Surrogate-model predictions

When Mn5Si3-type Y5Si3(0001) on cubic InAs(111)A is calculated with ML-predicted r2SCAN+rVV10 (remark: this method failed a lab check: work of separation), the work of separation is 2.18 J/m^2.